* aluminum phosphide (110) deposited on LaSb₅O₁₂ (101̄4): ML-r²SCAN+rVV10 with HSE06 band edges VBO (film − the substrate) 2.3 eV
* neodymium orthoborate (101) deposited on tetragonal lead titanate (100): ML-r²SCAN+rVV10 with HSE06 band edges (remark: 4f levels left out) VBO (film − the substrate) -1.2 eV
* silver chloride (110) deposited on Bi₂Se₃O₁₀ (110): ML-r²SCAN+rVV10 with HSE06 band edges VBO (film − the substrate) 1.8 eV
* beryllium oxide (101̄0) deposited on barium germanate (001), fit 2: ML-r²SCAN+rVV10 with HSE06 band edges VBO (film − the substrate) 0.0 eV
* strontium zinc oxide (001) deposited on copper gallium diselenide (101), fit 2: ML-r²SCAN+rVV10 with HSE06 band edges VBO (film − the substrate) -2.1 eV
* I-42d CdSnP2(110) on P42/mnm SnO2(110), fit 2: ML-r²SCAN+rVV10 with HSE06 band edges VBO (film − the substrate) 2.4 eV
* Ca₃BiN (110) deposited on cadmium tin phosphide (110): ML-r²SCAN+rVV10 with HSE06 band edges VBO (film − the substrate) 1.0 eV
* aluminum arsenide (110) deposited on RbNdS₂ (0001): ML-r²SCAN+rVV10 with HSE06 band edges (remark: 4f levels left out) VBO (film − the substrate) -1.3 eV
* zirconium silicate (110) deposited on cubic carbon (100): ML-r²SCAN+rVV10 with HSE06 band edges VBO (film − the substrate) -3.5 eV
* I41/amd TiO2(112) on I-42d CuGaSe2(110): ML-r²SCAN+rVV10 with HSE06 band edges VBO (film − the substrate) -3.0 eV
* trigonal silica (101̄0) deposited on RbNdS₂ (0001): ML-r²SCAN+rVV10 with HSE06 band edges (remark: 4f levels left out) VBO (film − the substrate) -5.3 eV
* iridium trifluoride (101̄1) deposited on NbRuSb (110), fit 3: ML-r²SCAN+rVV10 with HSE06 band edges VBO (film − the substrate) -0.8 eV